Predictions of a model fitted to DFT for materials that may not exist (not first-principles results).

monolayer BiOI supported on Au(111) was studied in ML-r²SCAN+rVV10 with HSE06 band edges (remark: this method failed a lab check), where its electron barrier equals -0.23 eV.
Within ML-r²SCAN+rVV10 with HSE06 band edges, monolayer Sb2Te3 supported on Pd(100) (remark: this method failed a lab check) is found to have an electron barrier of 0.03 eV.
Within ML-r²SCAN+rVV10 with HSE06 band edges, monolayer MoSSe (Se side down) supported on As(0001) (remark: this method failed a lab check) is found to have an electron barrier of 0.66 eV.
Within ML-r²SCAN+rVV10 with HSE06 band edges, monolayer arsenene on Pb(100) (remark: this method failed a lab check) is found to have an electron barrier of 0.62 eV.
monolayer α-In2Se3 (tetrahedral In down) on Pb(100) was studied in ML-r²SCAN+rVV10 with HSE06 band edges (remark: this method failed a lab check), where its electron barrier equals 0.16 eV.
Within ML-r²SCAN+rVV10 with HSE06 band edges, monolayer BiOCl supported on NbC(100) (remark: this method failed a lab check) is found to have an electron barrier of -0.45 eV.
monolayer WSSe (Se side down) supported on AuIn2(111) was studied in ML-r²SCAN+rVV10 with HSE06 band edges (remark: this method failed a lab check), where its electron barrier equals 0.87 eV.
monolayer PtSe2 supported on NbSe2 was studied in ML-r²SCAN+rVV10 with HSE06 band edges (remark: this method failed a lab check), where its electron barrier equals 1.34 eV.
Within ML-r²SCAN+rVV10 with HSE06 band edges, monolayer ZrS2 supported on PtTe (remark: this method failed a lab check) is found to have an electron barrier of 0.29 eV.
Within ML-r²SCAN+rVV10 with HSE06 band edges, monolayer HfS2 supported on Mg(0001) (remark: this method failed a lab check) is found to have an electron barrier of 0.26 eV.
monolayer PdS2 supported on VSe2 was studied in ML-r²SCAN+rVV10 with HSE06 band edges (remark: this method failed a lab check), where its electron barrier equals 1.17 eV.
Within ML-r²SCAN+rVV10 with HSE06 band edges, monolayer WSe2 supported on 1T-TaS2 (remark: this method failed a lab check) is found to have an electron barrier of 1.54 eV.
monolayer GaTe supported on Y(0001) was studied in ML-r²SCAN+rVV10 with HSE06 band edges (remark: this method failed a lab check), where its electron barrier equals 1.00 eV.
monolayer ZrNCl supported on IrTe2 was studied in ML-r²SCAN+rVV10 with HSE06 band edges (remark: this method failed a lab check), where its electron barrier equals 0.45 eV.
Within ML-r²SCAN+rVV10 with HSE06 band edges, monolayer Bi2Se3 supported on RuO2(110) (remark: this method failed a lab check) is found to have an electron barrier of -0.09 eV.
Within ML-r²SCAN+rVV10 with HSE06 band edges, monolayer HfS2 supported on Au(100) (remark: this method failed a lab check) is found to have an electron barrier of 0.33 eV.